# Properties predicted by machine learning

monoclinic Nb₂Se(001) deposited on tetragonal ZrO₂(001) was studied in ML-r2SCAN+rVV10 with HSE06 band edges (remark: this method failed a lab check), where its n-type SBH equals 0.95 eV.
Pd₂B (0 0 1) in Pnma, No. 62 was studied in ML-r²SCAN, where its workfunction equals 4.71 eV.